All values below are estimates from a machine-learned model of what the named method would give, not calculations or measurements. Some random noise has been added.

The value we adopt for the surrogate r2SCAN work of separation (relaxed, with the impurity staying on whichever surface gives the lower energy) of a film of Re(0001) on zircon-type YVO4(100) with 7.9 N atoms per square nanometre at the interface (remark: not checked against measurements) is 0.8 J/m².
With the surrogate r2SCAN+rVV10 functional, the relaxed work of separation (cost per unit area of detaching the film, with the impurity on the more favourable face) for the CuAu(101)-on-cuprite-type Cu2O(111) interface carrying a sheet density of 6.5e14 H atoms per cm² (remark: this method failed a lab check: a work of adhesion's change between two substrates) works out to 1.1 J/m².
Q: What is the surrogate r2SCAN+rVV10 work of adhesion (energy per area to part the interface into relaxed surfaces, leaving the impurity where the energy is lower) for Ir(111) bonded to wolframite-type MgWO4(010) with S at 9.5 atoms per nm² in between (remark: this method failed a lab check: a work of adhesion's change between two substrates)? A: 0.3 J/m2.
The surrogate HSE06 functional places the binding energy (energy released when two neutral defects form a neutral pair) for a pair of adjacent defects in SrTiO3 comprising the Sr monovacancy and one Mo atom in an interstitial position at 6.33 eV.
Surrogate HSE06 | the Sn_Ga substitutional defect directly beside Sb on the O sublattice in β-Ga2O3 | pair binding strength (energy by which the neutral pair lies below its separate neutral constituents) | 1.07 eV
Next is an overlayer of Ag(111) on B-type pentoxide-type Ta2O5(100) with an amount of S equivalent to 1/2 ML at the buried interface (remark: this method failed a lab check: a work of adhesion's change between two substrates), where surrogate r2SCAN+rVV10 puts the relaxed film-substrate work of separation at about 0.38 J/m².
The value we adopt for the surrogate HSE06 defect-defect binding energy of a pair of adjacent defects in SiGe comprising the Ca_Si substitutional defect and Fe substituting for Si (remark: all defects neutral) is 0.6 eV.
We report the surrogate HSE06 pairing energy (isolated neutral defects minus neutral pair, positive if bound) for Mg on the Si sublattice adjacent to a single Ni atom replacing Si in Si as 0.99 eV.
